1. PbHfO<sub>3</sub>/KTaO<sub>3</sub> heterojunction on a (001) Sr<sub>0.5</sub>Ca<sub>0.5</sub>HfO<sub>3</sub> substrate: an ML model of a dielectric-dependent hybrid + SOC (remark: this method failed a lab check) electron barrier from the first layer into the second -0.4 eV
2. monoclinic Y<sub>2</sub>Si<sub>2</sub>O<sub>7</sub> [P2<sub>1</sub>/m], Sb incorporated on the Si sublattice (Sb<sub>Si</sub>): ML-r²SCAN with HSE06 band edges (remark: further charges may be stable) transition level above valence band (0/-1) 3.9 eV
3. orthorhombic Ge<sub>3</sub>TeIr<sub>6</sub>Pt<sub>2</sub> [Fmmm], (001) surface plane: ML-r2SCAN work function 4.6 eV
4. orthorhombic YPd [Cmcm], (010) surface plane: ML-r2SCAN surface energy 1.0 J/m²
5. orthorhombic Sc<sub>5</sub>Zn<sub>3</sub>In<sub>10</sub>Ga<sub>3</sub> [Amm2]: ML-r2SCAN estimated band gap 0.0 eV
6. Al<sub>0.5625</sub>Ga<sub>0.4375</sub>As<sub>0.8125</sub>P<sub>0.1875</sub>/Al<sub>0.3125</sub>Ga<sub>0.6875</sub>As<sub>0.4375</sub>Sb<sub>0.5625</sub> heterojunction on a (001) In<sub>0.375</sub>Al<sub>0.625</sub>As substrate: ML-HSE06 + SOC (remark: this method failed a lab check) hole barrier from the first layer into the second -0.6 eV
7. BiTa7O19 [P-6c2], C on O's site, in the growth that favours it most: ML-r²SCAN with HSE06 band edges (remark: further charges may be stable) formation energy with Fermi level in mid gap 3.1 eV
8. scandium indium fluoride (ScInF6) [R-3, #148]: ML-r2SCAN (remark: without LO-TO splitting) highest zone-center phonon 607 cm⁻¹
9. FePd(101)/SrGa<sub>4</sub>O<sub>7</sub>(001) interface: ML-r²SCAN+rVV10 with HSE06 band edges (remark: this method failed a lab check) electron barrier 1.2 eV
10. NiB(010) covered by PdCu<sub>3</sub>(100): ML-r²SCAN+rVV10 (remark: this method failed a lab check) work of separation 3.2 J/m²
11. cubic EuBr<sub>2</sub> [Fm-3m]: ML-r2SCAN bulk modulus 30 GPa
12. 4H-SiC covered by amorphous Nb<sub>0.6</sub>P<sub>0.4</sub>O<sub>2.5</sub>: ML-r²SCAN with hybrid band edges (remark: a learned potential made the glass; this method failed a lab check) electron barrier 0.6 eV
13. monoclinic Cs<sub>4</sub>NaAgBi<sub>2</sub> [C2/m], (001) surface plane: ML-r²SCAN+rVV10 surface energy 0.2 J/m²
14. hexagonal Eu<sub>7</sub>Cl<sub>2</sub>F<sub>12</sub> [P-6]: ML-r2SCAN formation energy -3.8 eV per atom
15. Ag4HgGe2S7 [Cc], Cr on Ge's site, in the growth that favours it most: ML-r²SCAN with HSE06 band edges (remark: further charges may be stable) formation energy with Fermi level in mid gap 1.0 eV
16. trigonal K<sub>2</sub>Pd<sub>2</sub>Sn [P-3m1]: ML-optB86b-vdW estimated band gap 0.0 eV